Machine-learning estimates, not calculations

crystal  theory  remark  result
Pnnm CaBr2(100) on I41/a SrAu2O4(112)  ML-estimated r2SCAN+rVV10  -  work per unit area to separate the interface into two free surfaces 1.11 J m⁻²
tetragonal tungsten disilicide (001)/tetragonal barium titanate (100) interface  ML-estimated r2SCAN+rVV10  this method failed a lab check: work of separation  work per unit area to separate the interface into two free surfaces 1.84 J m⁻²
Ta(110) on YTaO4(−111) (M′-fergusonite structure)  ML-estimated r2SCAN+rVV10  this method failed a lab check: a work of adhesion's change between two substrates  reversible work per unit area to separate the interface into two free surfaces 1.97 J m⁻²
Im-3m Na(111) on P63/m Ba4Ta2O9(0001)  ML-estimated r2SCAN+rVV10  this method failed a lab check: work of separation  work per unit area to separate the interface into two free surfaces 0.66 J m⁻²
cubic lithium chloride (100)/rhombohedral barium hexafluoronickelate(IV) (10-10) interface  ML-estimated r2SCAN+rVV10  -  work per unit area to separate the interface into two free surfaces 0.32 J m⁻²
orthorhombic K2PtS2(001)/rhombohedral sodium bifluoride (01-12) interface  ML-estimated r2SCAN+rVV10  -  work per unit area to separate the interface into two free surfaces 0.25 J m⁻²
F-43m Li2AgSb(110) on Immm CsS(101)  ML-estimated r2SCAN+rVV10  -  work per unit area to separate the interface into two free surfaces 0.54 J m⁻²
hexagonal Zr5Ge3(10-10)/tetragonal silver aluminum selenide (110) interface  ML-estimated r2SCAN+rVV10  this method failed a lab check: work of separation  work per unit area to separate the interface into two free surfaces 2.24 J m⁻²
rhombohedral RbLuS2(0001)/rhombohedral RbHoS2(0001) interface  ML-estimated r2SCAN+rVV10  -  work per unit area to separate the interface into two free surfaces 1.26 J m⁻²
hexagonal technetium(10-11)/β-Ta2N(10-10) interface  ML-estimated r2SCAN+rVV10  -  work per unit area to separate the interface into two free surfaces 4.69 J m⁻²
cubic lanthanum monosulfide (100)/C15 LuIr2(110) interface  ML-estimated r2SCAN+rVV10  -  work per unit area to separate the interface into two free surfaces 2.52 J m⁻²
cubic nickel monoaluminide (110)/monoclinic tantalum diantimonide (001) interface  ML-estimated r2SCAN+rVV10  -  work per unit area to separate the interface into two free surfaces 2.84 J m⁻²
Fd-3m SrPd2(100) on P4/mbm KAlF4(001)  ML-estimated r2SCAN+rVV10  this method failed a lab check: work of separation  work per unit area to separate the interface into two free surfaces 0.78 J m⁻²
P6/mmm ScB2(10-11) on Fm-3m PmPo(100)  ML-estimated r2SCAN+rVV10  -  work per unit area to separate the interface into two free surfaces 1.73 J m⁻²
F-43m AlSb(111)A on P63mc CdS(0001)A  ML-estimated r2SCAN+rVV10  -  work per unit area to separate the interface into two free surfaces 1.23 J m⁻²
monoclinic niobium ditelluride (10-1)/pyrochlore lanthanum stannate (100) interface  ML-estimated r2SCAN+rVV10  this method failed a lab check: work of separation  work per unit area to separate the interface into two free surfaces 0.69 J m⁻²